Within ML-DFT (r2SCAN), Zn7Cr3Sn4Pd12Pt4 in Pm is found to have a predicted band gap of 0.00 eV.
Hf3Ca3TaTi8 in R-3m, No. 166 was studied in ML-DFT (r2SCAN), where its predicted band gap equals 0.00 eV.
Within ML-DFT (r2SCAN), Hf2Mn5Nb5Cr3Ga3Ir2 in P4/mmm, No. 123 is found to have a predicted band gap of 0.00 eV.
KSn6O8(NO3) in P21/c, No. 14 was studied in ML-DFT (r2SCAN), where its predicted band gap equals 1.88 eV.
Within ML-DFT (r2SCAN), Ba5Al5P in P-6m2 is found to have a predicted band gap of 0.00 eV.
Within ML-DFT (r2SCAN), CoBiGa in P21/c is found to have a predicted band gap of 0.00 eV.
RbKNaGaCl6 in P21, No. 4 was studied in ML-DFT (r2SCAN), where its predicted band gap equals 4.37 eV.
Within ML-DFT (r2SCAN), Sr5RhAg in P21/m, No. 11 is found to have a predicted band gap of 0.00 eV.
C15H15FZr4O2S2 in P-1, No. 2 was studied in ML-r2SCAN+rVV10, where its predicted band gap equals 2.14 eV.
Within ML-DFT (r2SCAN), Th12Al4NiIr3 in R3m, No. 160 is found to have a predicted band gap of 0.00 eV.
Within ML-DFT (r2SCAN), PtScS in Pca21, No. 29 is found to have a predicted band gap of 0.00 eV.
Li4CoSnO6 in P2, No. 3 was studied in ML-r2SCAN+U, where its predicted band gap equals 1.81 eV.